Machine-learning estimates, not calculations

compound & symmetry & system & method & result \\
\hline
ZnGaInO4 & P2/m & Li substituting for Zn neighboring Ca substituting for In (Li_Zn–Ca_In), modeled as an ordered alloy & ML-predicted HSE06 hybrid DFT & E_bind ((Ca_In-Li_Zn)[+] formed from Ca_In[0] + Li_Zn[+], positive = bound) 0.47 eV \\
HfO2 & Pca21 & Lu on Hf's site next to N on O's site & ML-estimated HSE06 hybrid DFT & E_bind (EF at the CBM, positive = bound) -0.39 eV \\
low quartz (SiO2) & - & Ba substituting for Si neighboring B substituting for Si (Ba_Si–B_Si) & estimated HSE06 hybrid DFT & E_bind (EF at the VBM, positive = bound) 1.75 eV \\
rutile TiO2 & P42/mnm & N interstitial neighboring a Li interstitial (N_i–Li_i) & ML-estimated HSE06 hybrid DFT & E_bind (Fermi level at the host's own trapped hole's level, positive = bound) 0.06 eV \\